Rough figures, taken from calculations and perturbed at random

- monoclinic hafnium(IV) oxide, (Ta_Hf–H_i) defect complex: approximate HSE binding energy Eb (neutral defects, > 0 is attractive) 2.19 eV
- theta-aluminum(III) oxide, (Mg_Al–Mg_Al) defect complex: approximate HSE binding energy Eb ((Mg_Al–Mg_Al)[-] from Mg_Al[-] + Mg_Al[0], > 0 is attractive) -0.19 eV
- c-elemental silicon, (Pt_Si–Te_Si) defect complex: approximate HSE binding energy Eb ((Pt_Si–Te_Si)[+] from Pt_Si[0] + Te_Si[+], > 0 is attractive) 1.03 eV
- 2H-aluminium nitride, (Ga_Al–Zr_Al) defect complex: approximate HSE binding energy Eb ((Ga_Al–Zr_Al)[-] from Ga_Al[0] + Zr_Al[-], > 0 is attractive) 0.11 eV
- wurtzite gallium mononitride (P63mc, No. 186), (Ca_Ga–Vac_Ga) defect complex: approximate HSE (remark: Ca_Ga–v_Ga(+1) can rearrange into a lower defect; the host may rearrange around Ca_Ga–v_Ga(+1); Ca_Ga–v_Ga can rearrange into a lower defect) binding energy Eb ((Ca_Ga–Vac_Ga)[+] from Ca_Ga[0] + Vac_Ga[+], > 0 is attractive) 2.42 eV